According to ML-r²SCAN with HSE06 band edges, the trinickel boride/β-Ga<sub>2</sub>O<sub>3</sub> (100) interface (remark: this method failed a lab check) has an n-type SBH of 0.37 eV.
According to ML-r²SCAN with HSE06's shift, Ge<sub>30</sub>Te<sub>66</sub>S<sub>4</sub> glass (remark: a learned potential made the glass; this method failed a lab check) has a predicted Tauc optical gap of 0.55 eV.
According to ML-r²SCAN+rVV10, Tl(0001) on CoSi2(111) (fluorite structure) (remark: this method failed a lab check) has an ideal work of separation of 1.54 J m⁻².
According to ML-r²SCAN+rVV10, La6SiY2Se3 in C2/m has a plasma frequency ω<sub>p</sub> of 2.03 eV.
According to ML-r²SCAN+U, a (111) slab of FeSbO<sub>4</sub> in Cmmm, orthorhombic (from the bulk band edges) has an ionization potential (IP) of 7.48 eV.
According to ML-DFT (r2SCAN), a dilute Cu impurity in body-centered cubic Mo has an enthalpy of dissolution of the solute from its elemental form of 1.12 eV.
At the ML-DFT (r2SCAN) level, Ba7Nd2Cu2Si2O16 in P21/m shows a static dielectric constant of 18.0.
At the ML-r²SCAN+rVV10 level, 1L-PdSe<sub>2</sub> on a Td-WTe<sub>2</sub> electrode shows an energy per unit area to separate the interface into unrelaxed slabs of 0.28 J m⁻².
At the ML-hybrid DFT (HSE06) level, AgCuMgSiS<sub>4</sub> in Pc, monoclinic shows a predicted energy gap of 3.09 eV.
According to ML-HSE06+SOC, In0.5625Ga0.4375As/Al0.375Ga0.625As0.625Sb0.375 on InP(110) (remark: this method failed a lab check) has a valence band offset of In<sub>0.5625</sub>Ga<sub>0.4375</sub>As with respect to Al<sub>0.375</sub>Ga<sub>0.625</sub>As<sub>0.625</sub>Sb<sub>0.375</sub> of -0.17 eV.
At the ML-r²SCAN+rVV10 level, Y<sub>6</sub>ClS<sub>5</sub> in C2/m, monoclinic shows a predicted energy gap of 0.00 eV.
According to ML-r²SCAN+U and HSE06, Cs<sub>8</sub>Cr<sub>3</sub>TeO<sub>16</sub> in Pm, monoclinic has a static dielectric constant of 7.9.